Estimates, from a fitted model

ML-estimated melting point [K]:
Gd2Ga, 1424
Cs3LuBr6 [Fm-3m], 1095
Ca<sub>3.2</sub>Lu<sub>0.8</sub>As<sub>3</sub>, 1973
SeOC2, 328
SbF<sub>5</sub> (antimony pentafluoride), 374
Li5Au2, 843
Sc<sub>2</sub>Sr, 1225
Ga<sub>9</sub>Ru<sub>8</sub>Dy<sub>26</sub>, 1256